At the ML-r2SCAN+U level, Na4Pr2TiBr2F10 [Pnma] shows a bulk-to-shear modulus ratio of 2.11.
At the ML-DFT-r2SCAN level, MgIrAl [P-62m] shows a bulk-to-shear modulus ratio of 2.61.
At the ML-r2SCAN+rVV10 level, C8H10CaClN5O2S2 [P21] shows a bulk-to-shear modulus ratio of 2.31.
According to ML-DFT-r2SCAN, BaZr2Rh [P42/m, #84] has a bulk-to-shear modulus ratio of 2.28.
According to ML-r2SCAN+rVV10, Ba2AlSbS5 [Pnma, #62] has a bulk-to-shear modulus ratio of 1.74.
According to ML-DFT-r2SCAN, Y4As3S [I4/mmm] has a bulk-to-shear modulus ratio of 1.43.
At the ML-DFT-r2SCAN level, Pd3Pt2Cu6 [R-3m, #166] shows a bulk-to-shear modulus ratio of 2.98.
According to ML-DFT-r2SCAN, Sr4Al4Ga4Fe3Cu [R3m] has a bulk-to-shear modulus ratio of 1.66.